Surrogate-model predictions

tellurium dioxide (101) covered by Hf₃AlN(010); estimated r2SCAN+rVV10 (remark: this method failed a lab check: work of separation); work of separation 5.06 J/m²
pentatungsten trisilicide (110) covered by ditungsten boride (211); estimated r2SCAN+rVV10; work of separation 5.21 J/m²
CuAu(101) bonded to lithium oxide (111) (antifluorite type); estimated r2SCAN+rVV10 (remark: this method failed a lab check: a work of adhesion's change between two substrates); work of separation 0.68 J/m²
Fm-3m NaBr(100) on R-3m LiRhO2(10-14); estimated r2SCAN+rVV10; work of separation 0.58 J/m²
aluminum fluoride (101̄1) covered by magnesium titanate (0001); estimated r2SCAN+rVV10; work of separation 0.74 J/m²
potassium tetrachloroplatinate (111) covered by RbTmS₂(101̄1); estimated r2SCAN+rVV10; work of separation 0.54 J/m²
platinum(100) covered by V₆C₅(0001); estimated r2SCAN+rVV10; work of separation 5.13 J/m²
hexagonal molybdenum disulfide (0001) covered by molybdenum phosphide (0001); estimated r2SCAN+rVV10 (remark: this method failed a lab check: work of separation); work of separation 2.43 J/m²